crystal, symmetry, method, result
CuGePSe, "Pca2_1, orthorhombic", ML-DFT-r2SCAN, ε_∞ (r2SCAN) 13.8
In2RuLa, "Cmcm, orthorhombic", ML-DFT-r2SCAN, bulk modulus K 81 GPa